Machine-learning estimates for materials that may not exist.

We ran ML-r2SCAN with HSE06 band edges on O_i in beta-HgB4O7 (remark: further charges may be stable) and found that its transition level ε(0/+) measured from the VBM is 1.07 eV. We ran ML-r2SCAN+rVV10 on a (100)-oriented surface of DyCo4In intermetallic [F-43m] and found that its surface energy is 1.93 J m⁻². When Mg6InSn intermetallic [P-6m2] is calculated with ML-r²SCAN, the modulus of rigidity is 17.3 GPa. We ran ML-r2SCAN+rVV10 with HSE06 band edges on the cubic C(100)/cubic GaN(111)A heterojunction, lattice match 2 and found that its valence-band edge of the film above that of the substrate is 0.91 eV. When a film of La(001) on baddeleyite-type ZrO2(111) is calculated with ML-r2SCAN+rVV10 with HSE06 band edges, the n-type barrier height is 0.68 eV. When the radium beryllium oxide RaBe3O4 [P-62c] is calculated with ML-r²SCAN, the high-frequency relative permittivity is 3.23. When amorphous tantalum aluminum boron lanthanum oxynitride (Ta0.53Al0.25B0.14La0.08O0.851N0.786) is calculated with ML-r2SCAN+rVV10 (remark: a learned potential made the glass), the elastic modulus is 131 GPa. We ran ML-r²SCAN on Be6Ge6Ru2Rh [Cmmm] and found that its estimated Eg is 0.00 eV. We ran ML-r2SCAN with HSE06 band edges on ZrB2 in contact with GaP(100) (remark: this method failed a lab check) and found that its n-type barrier height is 0.98 eV. When a-Ti0.39Ta0.31Al0.16Sc0.14Ox is calculated with ML-r²SCAN (remark: a learned potential made the glass), the static relative permittivity is 20.3. We ran ML-r²SCAN on the gallium tantalum oxide GaTaO4 [C2/m] and found that its r2SCAN-calculated ε_inf is 3.93. We ran ML-PBEsol+SOC on the lithium uranium titanium sulfide LiUTiS4 [Imma] and found that its room-temperature resistivity is 113 μΩ·cm. We ran ML-r2SCAN with HSE06's shift on a-Si0.62P0.31Al0.07Ox (remark: a learned potential made the glass; this method failed a lab check) and found that its estimated optical gap E_opt from Tauc extrapolation is 7.68 eV. We ran ML-r²SCAN on an amorphous SiO2–HfO2 dielectric stack incorporating a layer of Tb–Na–O with cation fractions of 50% Tb and 50% Na (remark: a learned potential made the glass; this method failed a lab check; the HfO2 is largely crystalline) and found that its Vth shift is -1.086 V. We ran ML-r²SCAN on Hf3Al5Ga2Fe3W3 [I-4] and found that its formation enthalpy is -0.21 eV atom⁻¹. We ran ML-r2SCAN+rVV10 on the monolayer Sb2Te3/ZrSiTe interface and found that its unrelaxed W_sep is 0.28 J m⁻².